B2 O6 Pd1 Sn1 Sr1 (#1), at a temperature of 300 K
functional: ML-r2SCAN+U+rVV10
κ<sub>ph</sub>: 3.42 W/(m K)

ordered Na<sub>1.5</sub>Rb<sub>1.5</sub>InF<sub>6</sub> (#230), at a temperature of 300 K
functional: ML-DFT-r2SCAN
median mean free path of heat-carrying phonons: 9.5 nm